# Output of a DFT surrogate for possibly hypothetical materials (not first-principles results)

According to ML-RPBE, the (0 0 1) surface of Sb4AsTe7 in Amm2 has a DFT (RPBE) adsorption energy for O* of 1.38 eV.

At the ML model of the study of adsorption in HSE06+D4 (starting from r²SCAN's structures) level, the (10-14) surface of Mn2CoIr in R-3c shows a fluorine adsorption energy E_ads at the HSE06-D4 level of -1.18 eV.

According to an ML model of the study of adsorption in HSE06+D4 (starting from r²SCAN's structures), the (0 0 1) surface of NaAg2PS4 in I-42m has a chlorine adsorption energy E_ads at the HSE06-D4 level of 0.41 eV.

At the ML-r²SCAN level, the (001) surface of LaMn2BPt2O12 in P-1 shows a S adsorption energy (r2SCAN) of -0.02 eV.

At the ML-r²SCAN level, the (110) surface of Hf2Zr2MoC5 in C2/m shows a H2O adsorption energy (r2SCAN) of -1.01 eV.

At the ML-RPBE level, the (20-21) surface of Mg3Ir2In3 in P-62m shows a RPBE Ead(OH) of -0.85 eV.

At the ML model of the study of adsorption in HSE06+D4 (starting from r²SCAN's structures) level, the (1 1 0) surface of Ta3Ge2N in P4132 shows a hydrogen adsorption energy E_ads at the HSE06-D4 level of -1.15 eV.

According to ML-r²SCAN, the (0 0 1) surface of Ta2B in I4/mcm has an OH adsorption energy (r2SCAN) of -2.19 eV.

According to an ML model of the study of adsorption in HSE06 (starting from r²SCAN's structures), the (1 1 0) surface of Ho2TeO6 in P42/mnm has an OH adsorption energy (HSE06) of 0.58 eV.

According to ML-RPBE, the (10-10) surface of Ti2MnN in P63/mmc has a RPBE Ead(CO) of -1.87 eV.

At the ML model of the study of adsorption in HSE06 (starting from r²SCAN's structures) level, the (1 1 2) surface of Mg2WPt9 in P4/mmm shows a DFT-HSE06 adsorption energy of atomic hydrogen of -0.84 eV.

According to an ML model of the study of adsorption in HSE06 (starting from r²SCAN's structures), the (11-20) surface of Ba10Zr6P3Pb6Cl8 in P-3m1 has a CO adsorption energy (HSE06) of -1.57 eV.